Formula; Space group; Method; Predicted bandgap energy [eV]
BiPTe; P3m1, No. 156; ML-HSEsol; 0.0
BaCaTiO4; P4/nmm, No. 129; ML-hybrid DFT (HSE06); 3.6
Na4OS; P4/mmm, No. 123; ML-HSE06+D3; 3.3
Ba2PtAmO6; C2/m, No. 12; ML-hybrid DFT (HSE06); 1.8
PbF2; P41212; ML-hybrid DFT (HSE06); 5.5
Li7NiTe2O10; P-1; ML-DD-r²SCANH with spin-orbit coupling; 4.9
AlAg2GeF10; Pnnm, No. 58; ML-hybrid DFT (HSE06); 0.9
MnRh7; P-3m1; ML-hybrid DFT (HSE06); 0.0